# A fitted model's guesses for materials that may not exist

- a-Ba$_{0.39}$Hf$_{0.32}$W$_{0.29}$O$_{1.9}$: ML-r2SCAN (remark: a learned potential made the glass) static dielectric constant 12.5
- MoPd$_3$ in Cmcm, no. 63, migration of the palladium vacancy, path: the easiest: ML-r2SCAN on a learned potential's paths migration barrier E$_m$ 0.99 eV
- Cs3La3CeSe8 in R-3m: ML-HSE06 estimated bandgap 2.12 eV
- amorphous Si63Sn37 oxide: ML-r2SCAN with HSE06's shift (remark: a learned potential made the glass; this method failed a lab check) estimated band gap energy by the Tauc method 3.99 eV